These calculated values have been blurred a little, so none is exact

crystal  system  method  3D migration barrier [eV]
bixbyite Sc2O3  C hopping between interstitial positions, -2 charge state  approximate DFT (r2SCAN)  2.02